Note: every value here is a machine-learned estimate of the named method's result; none was calculated or measured. Some random noise has been added.

Based on ML-r2SCAN, the interface segregation energy (referenced to the dopant inside the semiconductor, negative if the best interface site attracts it) for one Sc atom in an interstitial position located at the Si(001)/EuSi2 (ThSi2 type) boundary (remark: an idealized interface) is estimated at -2.7 eV.
The table lists the ML-HSE06 defect binding energy (pair and separate parts all uncharged, positive means bound) for AlAs with the Hf interstitial sitting right next to the N_As substitutional defect as 0.6 eV.
Checked the ML-HSE06 sequential binding energy (energy with which the preformed neutral cluster holds one further neutral interstitial) for the defect in germanium made by adding an interstitial Ta atom to the dopant-decorated vacancy Al3V and got 2.5 eV.
The ML-HSE06 data give the pair binding energy (neutral charge states, negative if unbound) for the nearest-neighbour pair of the Sb_Ti substitutional defect and an empty O lattice site in TiO2 (P42/mnm) as -0.1 eV.
Note on the Pd(001)/ζ-Fe2N-type W2C(111) interface with F at 7.1 atoms per nm² (remark: this method has passed no lab check, and failed one on pairs that react): relaxed work of separation (cost per unit area of detaching the film, with the impurity on the more favourable face) with ML-r2SCAN+rVV10 is 0.9 J/m².
ML-HSE06 | Sn occupying one Si site and substitutional Ta on the Ge site on neighbouring sites in SiGe, ordered as zinc blende (the real alloy is random) (remark: all defects neutral) | defect-defect binding energy | 0.66 eV
This section concerns rhombohedral perovskite-type LaAlO3(11-20) coated with TiN(001), with a sheet density of 8.7e14 O atoms per cm² at the boundary (remark: not checked against measurements), whose work of separation after relaxation in ML-r2SCAN is 1.4 J/m².
[ML-HSE06] The total association energy (energy released when the vacancy and all dopants come together, all species neutral) for a dopant-vacancy complex of composition B3V in germanium is 0.6 eV.
In the ML-r2SCAN description of the Zr_i defect at the interface of amorphous HfO2 on Ge(001) (remark: an idealized interface; a learned potential made the glass), the segregation energy (best interface site versus semiconductor bulk, negative values favour pile-up) is -4.9 eV.
For SiC (F-43m) containing Mo on the Si sublattice and an extra Cr atom between lattice sites as nearest neighbours (remark: all defects neutral), ML-HSE06 gives the binding energy as 2.9 eV.
The ML-r2SCAN number for the segregation energy (minimum dopant energy over interface sites minus its energy within the semiconductor) of the Au_i defect placed at the V3Ir-on-Si(001) interface (remark: an idealized interface) is about -3.0 eV.
System: an interstitial Au atom at the interface that Si(110) forms with TaGe2 (remark: an idealized interface); functional: ML-r2SCAN; best-site segregation energy (interface minus semiconductor interior): about -3.5 eV.
The ML-HSE06 functional places the neutral binding energy (referenced to the two isolated neutral defects, positive if pairing is favoured) for La2O3 in which the O vacancy has captured an extra Al atom between lattice sites at about 1.13 eV.
The segregation energy (best interface site versus semiconductor bulk, negative values favour pile-up) that ML-r2SCAN assigns to the Zr2Cu/Si(111) interface with F at an interstitial site (remark: an idealized interface) is -1.89 eV.
